At the ML-r²SCAN+rVV10 with HSE06 band edges level, Pt (111) on top of YF3 (001) shows an electron barrier of 5.49 eV. At the ML-r²SCAN+rVV10 with HSE06 band edges level, TiN (001) on top of Si2N2O (110) shows an electron barrier of 3.67 eV. According to ML-r²SCAN+rVV10 with HSE06 band edges, Zr (0001) on top of β-gallia-type Ga2O3 (010) has an electron barrier of 0.42 eV. At the ML-r²SCAN+rVV10 with HSE06 band edges level, Pd(001) on GaPO4(01−12) (berlinite structure) shows an electron barrier of 2.80 eV. According to ML-r²SCAN+rVV10 with HSE06 band edges, Ru(0001) on Y2O3(110) (bixbyite structure) has an electron barrier of 2.41 eV. According to ML-r²SCAN+rVV10 with HSE06 band edges, Ni (111) on top of PbWO4 (001) has an electron barrier of 1.58 eV. According to ML-r²SCAN+rVV10 with HSE06 band edges, Cu (111) on top of La-terminated La2SiO5 (010) has an electron barrier of 2.51 eV. At the ML-r²SCAN+rVV10 with HSE06 band edges level, Co (0001) on top of Bi2O3 (010) shows an electron barrier of 1.15 eV.